Surrogate-model predictions

- polar orthorhombic HfO2, Ti on interstitial sites [+3]: ML-predicted r2SCAN rate-limiting migration barrier 2.78 eV